Estimates, from a fitted model

Sr2Si6Cl7 is characterized by a room-temperature ML-estimated Debye characteristic temperature of 292 K.
Kr0.8Pd0.2 is characterized by a room-temperature ML-estimated Debye characteristic temperature of 95.0 K.